Machine-learning estimates, not calculations

## CdTe (100) [F-43m]/Ca3SiO (100) [Pnma] junction
ML-estimated r²SCAN+rVV10 results
work of separation: 1.3 J/m2

## LaZn (110) [Pm-3m]/BaAgP (10-10) [P6_3/mmc] junction
ML-estimated r²SCAN+rVV10 results
remark: this method failed a lab check: work of separation
work of separation: 1.2 J/m2